{"compound": "Ti6TaIn5", "space_group": "Cmmm", "method": "ML-r2SCAN, quasi-harmonic to first order", "mean linear thermal expansion at 300 K by r2SCAN [10⁻⁶/K]": 10.2}
{"compound": "Hf2 N2 Y1", "space_group": "R-3m", "method": "ML-DFT (r2SCAN)", "phonon-limited resistivity at 300 K [μΩ cm]": 41.2}
{"compound": "Sr2 Zn1 Zr1", "space_group": "P4/mmm", "method": "ML-DFT (r2SCAN)", "estimated band gap [eV]": 0.00}
{"compound": "Cs3CuS2", "space_group": "R-3c", "system": "(10-14) surface, from the bulk band edges", "method": "ML-r2SCAN+rVV10", "ionization energy [eV]": 2.57}
{"compound": "Al", "space_group": "Fm-3m", "system": "dilute Ga solute", "method": "ML-DFT (r2SCAN)", "heat of solution from its element [eV]": 0.30}
{"compound": "N6 Th3 W1", "space_group": "Cmc21", "system": "tungsten on the thorium site", "method": "ML-DD-RSH-CAM", "remark": "further charges may be stable", "transition level above valence band (0/-1) [eV]": 2.96}
{"compound": "AlAs/In0.1875Ga0.8125As0.75P0.25 on GaAs(001)", "method": "ML-HSE06 + spin-orbit coupling", "remark": "this method failed a lab check", "hole barrier from the first layer into the second [eV]": -0.52}
{"compound": "amorphous Ta0.94Ti0.06O2.47", "method": "ML-DFT (r2SCAN)", "remark": "a learned potential made the glass", "estimated gap with tail states [eV]": 3.45}
{"compound": "Ag4 Cs2 O33 Ta12", "space_group": "C2/c", "method": "ML-DFT (r2SCAN)", "hole mass [m_e]": 9.6}
{"compound": "Cd1 Cu2 Ge1 S2 Te2", "space_group": "C2", "system": "cadmium-site iridium", "method": "ML-hybrid DFT (HSE06)", "remark": "further charges may be stable", "transition level above valence band (0/-1) [eV]": 0.71}
{"compound": "Ga7 Rh3", "space_group": "Im-3m", "method": "ML-DFT (r2SCAN)", "phonon-limited resistivity at 300 K [μΩ cm]": 49}
{"compound": "I4/mmm Ca2ZnN2(001) on P-62m NaO(10-10)", "method": "ML-r2SCAN+rVV10", "remark": "this method failed a lab check", "work of separation [J/m²]": 1.12}
{"compound": "Ba3 Nb6 Pd2 (001)", "space_group": "I4/mmm", "method": "ML-RPBE", "adsorption energy of H by RPBE [eV]": -0.40}
{"compound": "Mo4 Ni3 O16 Sr1", "space_group": "P1", "method": "ML-DFT (r2SCAN)", "remark": "without LO-TO splitting", "top optical phonon [cm-1]": 959}
{"compound": "SrZn2Se3", "space_group": "Cc", "method": "ML-r2SCAN and r2SCAN+rVV10", "static permittivity": 11.6}
{"compound": "Sr2InGeRu2O10", "space_group": "P2/c", "system": "(010) surface", "method": "ML-DFT (r2SCAN)", "work function [eV]": 4.68}
{"compound": "Cu1 Pd1 Rh1", "space_group": "P3m1", "method": "ML-hybrid DFT (HSE06)", "estimated band gap [eV]": 0.00}
{"compound": "Nb2 O12 Sr4 Te1", "space_group": "R3m", "method": "ML-hybrid DFT (HSE06)", "electronic permittivity": 4.03}
{"compound": "Sr12P5N2", "space_group": "C2/m", "system": "(001) surface", "method": "an ML model of the study of adsorption in HSE06+D4 (starting from r2SCAN's structures)", "adsorption energy of O by HSE06+D4 [eV]": -2.01}
{"compound": "Cu1 Pd4 Sb3 U2", "space_group": "P-4m2", "system": "neutral uranium vacancy, U-rich limit", "method": "ML-DFT (r2SCAN)", "defect formation energy [eV]": 2.27}
{"compound": "crystalline Mo3TiN4/HfSiO4 interface, with 4.5 interfacial O atoms per nm²", "method": "ML-DFT (r2SCAN)", "remark": "a learned potential made the glass; this method failed a lab check", "effective work function [eV]": 5.48}
{"compound": "Ca3 Fe3 O14 Sb1 Si2 (10-10)", "space_group": "P321", "method": "ML-r2SCAN+U+rVV10", "ionization energy [eV]": 6.70}
{"compound": "GaAlSb2", "space_group": "I-42d", "system": "interstitial Sb", "method": "ML-hybrid DFT (HSE06)", "remark": "further charges may be stable", "transition level above valence band (+1/0) [eV]": 0.45}
{"compound": "Al2 Cd1 I8 (311)", "space_group": "C2/m", "method": "ML-r2SCAN+rVV10", "surface energy [J/m2]": 0.12}
{"compound": "Cu1 Pb1 Pt6 (331)", "space_group": "Fm-3m", "method": "ML-r2SCAN+rVV10", "work function [eV]": 4.85}
{"compound": "C10H8F3PO3Te", "space_group": "P21", "method": "ML-r2SCAN+rVV10", "mean electron mass [m_e]": 5.4}
{"compound": "C4 Nb3 W1 (01-12)", "space_group": "R-3m", "method": "ML-RPBE", "adsorption energy of H by RPBE [eV]": -0.31}
{"compound": "Bi1 Co1 O6 Rh1", "space_group": "P312", "method": "ML-r2SCAN+U", "estimated band gap [eV]": 0.00}
{"compound": "Be7 Ru7 Sn4 Sr6", "space_group": "Pm", "method": "ML-DFT (r2SCAN)", "plasma frequency [eV]": 2.22}
{"compound": "Ca4 S1 Sb2", "space_group": "I4/mmm", "system": "antimony vacancy, Δμ at the growth limit of lowest defect ΔHf", "method": "ML-r2SCAN+rVV10 with HSE06 band edges", "remark": "further charges may be stable", "formation energy with Fermi level in mid gap [eV]": 0.79}
{"compound": "Am2 Br2 Ca1 Cl10 Li6", "space_group": "Fm-3m", "method": "ML-r2SCAN+rVV10", "estimated band gap [eV]": 1.16}
{"compound": "Mo3Zr on amorphous Al2O3 with 4.5 O/nm² between them", "method": "ML-DFT (r2SCAN)", "remark": "a learned potential made the glass", "unrelaxed work of separation [J/m²]": 2.58}